ML-HSE06 hybrid DFT predicts that a BaCrF6(100) slab in C2/m (from the bulk band edges) has a VBM depth below vacuum of 9.60 eV.

ML-HSE06 hybrid DFT predicts that the (001) surface of Sc2O3 in Pnma (from the bulk band edges) has a VBM depth below vacuum of 7.10 eV.

ML-r²SCAN+U predicts that a Sb5O7I(010) slab in P21/c (from the bulk band edges) has a VBM depth below vacuum of 6.07 eV.

ML-r2SCAN meta-GGA predicts that a Ca5SnS6(001) slab in C2/m (from the bulk band edges) has a VBM depth below vacuum of 4.61 eV.

ML-HSE06 hybrid DFT gives a Li3CeBi2(11-20) slab in P-3m1 (from the bulk band edges) a VBM depth below vacuum of 3.77 eV.

ML-r²SCAN+rVV10 gives a Zr2SiSeS5(100) slab in P21/c (from the bulk band edges) a VBM depth below vacuum of 6.23 eV.

ML-r2SCAN meta-GGA predicts that a Ba3Ti2B6O16(010) slab in P-1 (from the bulk band edges) has a VBM depth below vacuum of 5.86 eV.

ML-r²SCAN+rVV10 predicts that the (0001) surface of ScSb3Te6 in R-3m (from the bulk band edges) has a VBM depth below vacuum of 5.21 eV.

ML-HSE06 hybrid DFT gives a Ca2CdO3(01-11) slab in P-3m1 (from the bulk band edges) a VBM depth below vacuum of 5.20 eV.

ML-HSE06 hybrid DFT gives a Ca2FeVO6(001) slab in P21/c (from the bulk band edges) a VBM depth below vacuum of 5.81 eV.

ML-r2SCAN meta-GGA gives the (101) surface of TiO2 in Pnnm (from the bulk band edges) a VBM depth below vacuum of 7.37 eV.

ML-HSE06 hybrid DFT gives a SbP5O14(101) slab in Pnma (from the bulk band edges) a VBM depth below vacuum of 9.37 eV.

ML-r²SCAN+U gives the (001) surface of AgRhV2O7 in P-1 (from the bulk band edges) a VBM depth below vacuum of 6.30 eV.

ML-HSE06 hybrid DFT gives a RaTa2O3(PO4)2(0001) slab in R-3c (from the bulk band edges) a VBM depth below vacuum of 6.08 eV.

ML-r2SCAN meta-GGA predicts that a La3ONSe2(001) slab in C2/m (from the bulk band edges) has a VBM depth below vacuum of 5.46 eV.

ML-HSE06 hybrid DFT gives a Ba2Mn2RuO8(131) slab in C2/m (from the bulk band edges) a VBM depth below vacuum of 5.36 eV.

ML-r2SCAN meta-GGA predicts that a Sr3Ge4P6(111) slab in P21/m (from the bulk band edges) has a VBM depth below vacuum of 3.89 eV.

ML-HSE06 hybrid DFT predicts that the (21-1) surface of HoVO4 in P4/nbm (from the bulk band edges) (remark: 4f levels left out) has a VBM depth below vacuum of 8.45 eV.

ML-HSE06 hybrid DFT predicts that the (010) surface of molybdenum(VI) dichloride dioxide (MoO2Cl2) in Pmm2 (from the bulk band edges) has a VBM depth below vacuum of 8.57 eV.

ML-r²SCAN+U gives a CuGaCrO4(101) slab in Imma (from the bulk band edges) a VBM depth below vacuum of 4.71 eV.

ML-HSE06 hybrid DFT predicts that the (010) surface of LaGd3Ta12O36 in Cm (from the bulk band edges) has a VBM depth below vacuum of 7.87 eV.

ML-r2SCAN meta-GGA predicts that the (01-12) surface of WO3 in R-3c (from the bulk band edges) has a VBM depth below vacuum of 8.69 eV.

ML-HSE06 hybrid DFT predicts that the (100) surface of barium tetraborate (BaB4O7) in Pmn21 (from the bulk band edges) has a VBM depth below vacuum of 6.45 eV.

ML-r2SCAN meta-GGA gives the (010) surface of AgTeO2(PO3) in Pbcn (from the bulk band edges) a VBM depth below vacuum of 6.81 eV.

ML-HSE06 hybrid DFT predicts that a LaTi3O6(11-1) slab in C2/c (from the bulk band edges) has a VBM depth below vacuum of 4.03 eV.

ML-HSE06 hybrid DFT predicts that the (100) surface of LiAlSb4O8 in P-4b2 (from the bulk band edges) has a VBM depth below vacuum of 6.80 eV.

ML-HSE06 hybrid DFT predicts that the (001) surface of Cs7Mg3Ag3PbI18 in P-1 (from the bulk band edges) has a VBM depth below vacuum of 5.76 eV.

ML-r2SCAN meta-GGA gives a Lu3RuO7(010) slab in Amm2 (from the bulk band edges) a VBM depth below vacuum of 5.76 eV.

ML-HSE06 hybrid DFT gives the (21-34) surface of Bi3YS6 in R-3 (from the bulk band edges) a VBM depth below vacuum of 5.90 eV.

ML-r2SCAN meta-GGA gives the (100) surface of Cd3BeS4 in I-42m (from the bulk band edges) a VBM depth below vacuum of 6.36 eV.

ML-r2SCAN meta-GGA predicts that the (100) surface of Cs2Ca3(SeO4)4 in P21/c (from the bulk band edges) has a VBM depth below vacuum of 7.40 eV.

ML-HSE06 hybrid DFT gives a RaCa3ZnGa6O14(102) slab in P21 (from the bulk band edges) a VBM depth below vacuum of 7.23 eV.